Compound & Symmetry & Case & Theory & Remark & Result \\
\hline
amorphous HfCaOx (Hf:Ca = 78:22) & - & - & ML-r2SCAN+rVV10 & a learned potential made the glass & modulus of elasticity 128 GPa \\
Hg4SiO4 & Cc & (010) facet, from the bulk band edges & ML-r2SCAN & - & ionization energy 6.19 eV \\
YGa2/ZnSe(001) interface & - & - & ML-r2SCAN & - & interface energy -0.46 J/m² \\
LiPd(10-10) on a ZnTe(110) substrate, lattice match 2 & - & - & ML-r2SCAN+rVV10 with HSE06 band edges & this method failed a lab check & ΦBn 1.09 eV \\
cubic GaN(110)/monoclinic BiVO4(110) junction & - & - & ML-r2SCAN+rVV10 with HSE06 band edges & - & ΔEv (GaN relative to BiVO4) 0.67 eV \\
Be6SiO8 & I-42m & - & ML-r2SCAN & - & electronic dielectric permittivity εel (r2SCAN meta-GGA) 2.89 \\
amorphous SiO2/HfO2 with a mixed-oxide dipole layer (50% Pa, 50% Ti, 3.6×10¹⁴ cations/cm²) & - & - & ML-r2SCAN & a learned potential made the glass; this method failed a lab check; the HfO2 is largely crystalline & Vt shift -0.150 V \\
SrSIn2 & Fmm2 & - & ML-PBEsol with spin–orbit coupling & - & bulk resistivity at room temperature 54 uOhm cm \\
Cu2Ti3Nb2Sn12 & P-1 & - & ML-DD-r2SCANH with spin-orbit coupling & - & predicted Eg 0.41 eV \\
LaNb3S6 & P6_322 & (0001) facet & ML-r2SCAN+rVV10 & - & ionization energy 1.96 eV \\
amorphous Ge–Si–As–Sb (12 at.% Ge, 20 at.% Si, 21 at.% As and 47 at.% Sb) & - & - & ML-r2SCAN+D3 & a learned potential made the glass & predicted energy gap excluding band tails 1.14 eV \\
Cu3IrO5 & P2/m & - & ML-PBEsol & - & modulus of rigidity 46.0 GPa \\